ML-HSE06 predicts that Al3ZnAgSn2F21 (P-1) has a predicted band gap Eg of 3.00 eV.